compound & space group & system & method & remark & acceptor ionization energy (0/-1) [eV] \\
\hline
MgAs2 & I4_122 & Si(As) & ML-r2SCAN with HSE06 band edges & further charges may be stable & 0.6 \\
ordered Mg0.25Cd0.75Te & P-43m & Al(Mg) & ML-HSE06 hybrid DFT & further charges may be stable & 2.2 \\